Surrogate-model predictions

surrogate r2SCAN predicts that substitutional La on the Zn sublattice diffusing with a Zn vacancy with charge -1 in zinc-blende ZnS has a migration energy of 1.82 eV.

surrogate r2SCAN gives Re migration by the interstitial mechanism in Ga2O3 in C2/m (β-phase, charge +5) a migration barrier of 1.73 eV.